A fitted model's guesses for possibly hypothetical materials (not calculations):

Task: estimate the ML-DFT-r2SCAN result for a-Si0.53Y0.28Al0.15La0.04O1.765 (remark: a learned potential made the glass).
Answer: energy of formation (E_form) -3.24 eV/atom

Q: What does ML-DFT-r2SCAN give for a-Ge0.63Ta0.37O2.185 (remark: a learned potential made the glass)?
A: The energy of formation (E_form) is -2.44 eV/atom.

Task: estimate the ML-DFT-r2SCAN result for a-Si0.64Y0.27Al0.09O1.82 (remark: a learned potential made the glass).
Answer: energy of formation (E_form) -3.17 eV/atom

Task: estimate the ML-DFT-r2SCAN result for a-Ti0.44Mg0.37Si0.19O1.63 (remark: a learned potential made the glass).
Answer: energy of formation (E_form) -2.98 eV/atom

Q: What does ML-DFT-r2SCAN give for amorphous Ga84U16 oxynitride with 6% N (remark: a learned potential made the glass)?
A: The energy of formation (E_form) is -2.26 eV/atom.

Q: What does ML-DFT-r2SCAN give for amorphous Sb69Y31 oxide (remark: a learned potential made the glass)?
A: The energy of formation (E_form) is -2.30 eV/atom.

Task: estimate the ML-DFT-r2SCAN result for a-Si0.41Mg0.39Al0.2O1.51 (remark: a learned potential made the glass).
Answer: energy of formation (E_form) -2.97 eV/atom

Q: What does ML-DFT-r2SCAN give for a-Si0.42Al0.3Ta0.28O1.99 (remark: a learned potential made the glass)?
A: The energy of formation (E_form) is -2.96 eV/atom.

Q: What does ML-r2SCAN+D3 give for a-Ge0.11Sb0.09Se0.51S0.29 (remark: a learned potential made the glass)?
A: The energy of formation (E_form) is -0.07 eV/atom.

Q: What does ML-DFT-r2SCAN give for amorphous Si47Mg31Y16Ti6 oxynitride with 31% N (remark: a learned potential made the glass)?
A: The energy of formation (E_form) is -2.48 eV/atom.

Task: estimate the ML-DFT-r2SCAN result for amorphous As52Al48 oxide (remark: a learned potential made the glass).
Answer: energy of formation (E_form) -2.48 eV/atom

Q: What does ML-r2SCAN+D3 give for a-Ge0.13Te0.87 (remark: a learned potential made the glass)?
A: The energy of formation (E_form) is 0.10 eV/atom.